Formula	Method	Remark	Result
amorphous Al0.6Mg0.4O0.95N0.24 on GaN	ML-r2SCAN with hybrid band edges	a learned potential made the glass; this method failed a lab check	CBM of Al0.6Mg0.4O0.95N0.24 relative to GaN 1.54 eV
GaAs covered by a-AlO1.29N0.14	ML-r2SCAN with hybrid band edges	a learned potential made the glass; this method failed a lab check	CBM of Al1O1.29N0.14 relative to GaAs 2.04 eV
In2AsP covered by a-Sc2O3	ML-r2SCAN with hybrid band edges	a learned potential made the glass; this method failed a lab check	CBM of Sc2O3 relative to In2AsP 2.91 eV
amorphous P0.6Y0.4O2.1 on 4H-SiC	ML-r2SCAN with hybrid band edges	a learned potential made the glass; this method failed a lab check	CBM of P0.6Y0.4O2.1 relative to 4H-SiC 3.12 eV